# Approximate values from a learned model for real and hypothetical materials

With ML-r2SCAN meta-GGA, we obtain for an amorphous SiO2/HfO2 gate stack with 75% Nb–25% Tc oxide dipole layer (remark: a learned potential made the glass; this method failed a lab check; the HfO2 is largely crystalline) a threshold shift of -0.294 V.
Calculations on amorphous SiO2/HfO2 with an oxide layer of 50% La and 50% Sm with ML-r2SCAN meta-GGA (remark: a learned potential made the glass; this method failed a lab check; the HfO2 is largely crystalline) yield a threshold shift of -0.580 V.
Calculations on an amorphous SiO2/HfO2 gate stack with 75% Th–25% Po oxide dipole layer with ML-r2SCAN meta-GGA (remark: a learned potential made the glass; this method failed a lab check; the HfO2 is largely crystalline) yield a threshold shift of -0.713 V.
With ML-r2SCAN meta-GGA, we obtain for the a-SiO2/a-HfO2 interface with YbO_x interlayer (remark: a learned potential made the glass; this method failed a lab check; the HfO2 is largely crystalline) a threshold shift of -0.253 V.
Calculations on amorphous SiO2/HfO2 with an oxide layer of 75% Ho and 25% U with ML-r2SCAN meta-GGA (remark: a learned potential made the glass; this method failed a lab check; the HfO2 is largely crystalline) yield a threshold shift of -0.231 V.
Calculations on an amorphous SiO2/HfO2 gate stack with 50% W–50% Pm oxide dipole layer with ML-r2SCAN meta-GGA (remark: a learned potential made the glass; this method failed a lab check; the HfO2 is largely crystalline) yield a threshold shift of -0.325 V.
With ML-r2SCAN meta-GGA, we obtain for amorphous SiO2/HfO2 with an oxide layer of 50% B and 50% Ra (remark: a learned potential made the glass; this method failed a lab check; the HfO2 is largely crystalline) a threshold shift of -0.931 V.
Calculations on an amorphous SiO2/HfO2 gate stack with 50% B–50% Yb oxide dipole layer with ML-r2SCAN meta-GGA (remark: a learned potential made the glass; this method failed a lab check; the HfO2 is largely crystalline) yield a threshold shift of -0.196 V.
With ML-r2SCAN meta-GGA, we obtain for an amorphous SiO2/HfO2 gate stack with 50% Ho–50% Sr oxide dipole layer (remark: a learned potential made the glass; this method failed a lab check; the HfO2 is largely crystalline) a threshold shift of -0.806 V.
With ML-r2SCAN meta-GGA, we obtain for an amorphous SiO2/HfO2 gate stack with 50% Ga–50% Sn oxide dipole layer (remark: a learned potential made the glass; this method failed a lab check; the HfO2 is largely crystalline) a threshold shift of 0.045 V.
Calculations on an amorphous SiO2/HfO2 gate stack with 75% Y–25% V oxide dipole layer with ML-r2SCAN meta-GGA (remark: a learned potential made the glass; this method failed a lab check; the HfO2 is largely crystalline) yield a threshold shift of -0.314 V.
With ML-r2SCAN meta-GGA, we obtain for an amorphous SiO2/HfO2 gate stack with 75% Pb–25% Cs oxide dipole layer (remark: a learned potential made the glass; this method failed a lab check; the HfO2 is largely crystalline) a threshold shift of -1.329 V.
Calculations on an amorphous SiO2/HfO2 gate stack with 75% Ti–25% Gd oxide dipole layer with ML-r2SCAN meta-GGA (remark: a learned potential made the glass; this method failed a lab check; the HfO2 is largely crystalline) yield a threshold shift of -0.142 V.
Calculations on an amorphous SiO2/HfO2 gate stack with 75% Mo–25% Zr oxide dipole layer with ML-r2SCAN meta-GGA (remark: a learned potential made the glass; this method failed a lab check; the HfO2 is largely crystalline) yield a threshold shift of -0.212 V.
With ML-r2SCAN meta-GGA, we obtain for amorphous SiO2/HfO2 with an oxide layer of 75% Nb and 25% Ce (remark: a learned potential made the glass; this method failed a lab check; the HfO2 is largely crystalline) a threshold shift of -0.384 V.
With ML-r2SCAN meta-GGA, we obtain for amorphous SiO2/HfO2 with an oxide layer of 75% Pm and 25% Eu (remark: a learned potential made the glass; this method failed a lab check; the HfO2 is largely crystalline) a threshold shift of -0.519 V.